Formula; Functional; Remark; Static dielectric constant
amorphous Zr87Mo13 oxide; ML-DFT (r2SCAN); a learned potential made the glass; 22.8
amorphous Fe49Ge32Ti10N9 oxide; ML-DFT (r2SCAN); a learned potential made the glass; 11.7
amorphous Sc/Si-doped Al2O3 (13 cation % Sc and 3 cation % Si); ML-DFT (r2SCAN); a learned potential made the glass; 9.6
amorphous W62H38 at 1.936 g/cm³; ML-DFT (r2SCAN); a learned potential made the glass; 15.6
amorphous germanium-tellurium-selenium (26 at.% Ge, 7 at.% Te and 67 at.% Se); ML-DFT (r2SCAN); a learned potential made the glass; 8.6
a-(Ti0.47Si0.39Zr0.14)O2; ML-DFT (r2SCAN); a learned potential made the glass; 12.6
a-In9S; ML-DFT (r2SCAN); a learned potential made the glass; 25.4
amorphous indium-germanium-selenium-sulfur (15 at.% In, 15 at.% Ge, 57 at.% Se and 13 at.% S); ML-DFT (r2SCAN); a learned potential made the glass; 11.4
amorphous Mg57Sb43 oxide; ML-DFT (r2SCAN); a learned potential made the glass; 12.7
a-Hf-Mg-O (cation ratio Hf:Mg = 64:36); ML-DFT (r2SCAN); a learned potential made the glass; 16.8
a-Sn-In-Ta-Mg-O (cation ratio Sn:In:Ta:Mg = 68:18:8:6); ML-DFT (r2SCAN); a learned potential made the glass; 15.2
a-Y-Ti-La-B-O (cation ratio Y:Ti:La:B = 70:11:10:9); ML-DFT (r2SCAN); a learned potential made the glass; 19.0
amorphous silicon-selenium-sulfur (11 at.% Si, 53 at.% Se and 36 at.% S); ML-DFT (r2SCAN); a learned potential made the glass; 6.01
a-(Zr0.61Hf0.27Si0.12)O2; ML-DFT (r2SCAN); a learned potential made the glass; 19.6
a-Ti19.2Hf10.3Si7.4O41.6N21.5; ML-DFT (r2SCAN); a learned potential made the glass; 22.6
a-Al-P-Si-O (cation ratio Al:P:Si = 61:20:19); ML-DFT (r2SCAN); a learned potential made the glass; 5.93
a-W-Sn-O (cation ratio W:Sn = 68:32); ML-DFT (r2SCAN); a learned potential made the glass; 10.8
amorphous tungsten-nitrogen-hydrogen (56 at.% W, 18 at.% N and 26 at.% H, density 2.172 g/cm³); ML-DFT (r2SCAN); a learned potential made the glass; 15.8
amorphous La38Se62; ML-DFT (r2SCAN); a learned potential made the glass; 23.8
amorphous tantalum-silver-tellurium (39 at.% Ta, 31 at.% Ag and 30 at.% Te); ML-DFT (r2SCAN); a learned potential made the glass; 21.3
a-Zn-Sn-Mg-O (cation ratio Zn:Sn:Mg = 48:32:20); ML-DFT (r2SCAN); a learned potential made the glass; 13.6
amorphous Sn49In20Zn17W14 oxide; ML-DFT (r2SCAN); a learned potential made the glass; 15.3
a-Ge-Sc-Ti-O (cation ratio Ge:Sc:Ti = 75:19:6); ML-DFT (r2SCAN); a learned potential made the glass; 8.8
a-P-Hf-Ba-O (cation ratio P:Hf:Ba = 49:46:5); ML-DFT (r2SCAN); a learned potential made the glass; 8.9